| Crystal | Theory | Volumetric mass density [g/cm³] |
|---|---|---|
| Ge52Se32Sb6Te6Al4 glass | an ML model of a learned potential | 4.81 |
| amorphous As32Sb13Se55 | an ML model of a learned potential | 4.54 |
| Te55Ge25Si12Sb8 glass | an ML model of a learned potential | 5.06 |
| amorphous As29Mn71 | an ML model of a learned potential | 4.27 |
| Te53Ge36Se11 glass | an ML model of a learned potential | 5.15 |
| Si0.69Ti0.31O1.13N0.58 glass | an ML model of a learned potential | 3.00 |
| Ga40Si60 glass | an ML model of a learned potential | 4.09 |
| amorphous Al70La20Si10 oxide | an ML model of a learned potential | 3.72 |
| La2O3-SiO2-Al2O3 glass (molar ratio 44.2:45:10.9) | an ML model of a learned potential | 4.93 |
| As41S25Sb20Se14 glass | an ML model of a learned potential | 4.30 |
| Te63S19Si18 glass | an ML model of a learned potential | 4.36 |
| Si0.56La0.35Ti0.09O1.01N0.54 glass | an ML model of a learned potential | 4.32 |
| Se55Sb23As22 glass | an ML model of a learned potential | 4.79 |
| SrO-La2O3-SiO2 glass (molar ratio 72.6:11.7:15.6) | an ML model of a learned potential | 4.55 |
| amorphous Sb18Si7Se75 | an ML model of a learned potential | 4.50 |
| Se69Si31 glass | an ML model of a learned potential | 3.05 |
| TiO2-Ta2O5 glass (molar ratio 82.4:17.6) | an ML model of a learned potential | 5.18 |
| La0.44Sn0.32Ti0.24O0.89N0.59 glass | an ML model of a learned potential | 5.38 |
| Ta2O5-La2O3-SiO2 glass (molar ratio 37.3:21.4:41.3) | an ML model of a learned potential | 5.93 |
| Si0.66Ga0.34O1.42N0.27 glass | an ML model of a learned potential | 2.91 |
| Al2O3-Y2O3-MgO-SiO2 glass (molar ratio 25.9:22.2:26.7:25.2) | an ML model of a learned potential | 3.63 |
| SiO2-MgO-La2O3-Sc2O3 glass (molar ratio 47.7:38.6:6.8:6.8) | an ML model of a learned potential | 3.36 |
| amorphous Ge34Si2Sb5Se50Te9 | an ML model of a learned potential | 4.58 |
| amorphous Sr56As42Al2 oxide | an ML model of a learned potential | 4.21 |
| Al2O3-SiO2-TiO2 glass (molar ratio 44.9:43.5:11.6) | an ML model of a learned potential | 2.70 |
| Y2O3-doped SiO2 glass (9.3 mol% Y2O3) | an ML model of a learned potential | 2.64 |
| Te41As31Si20Se8 glass | an ML model of a learned potential | 4.46 |
| S77Si16Ge7 glass | an ML model of a learned potential | 1.84 |
| Si0.86Y0.14O1.26N0.44 glass | an ML model of a learned potential | 2.89 |
| SiO2-Sc2O3 glass (molar ratio 76.5:23.5) | an ML model of a learned potential | 2.71 |
| S56Sb25Ge14Si5 glass | an ML model of a learned potential | 3.50 |
| amorphous S61As37Sr2 oxide | an ML model of a learned potential | 3.21 |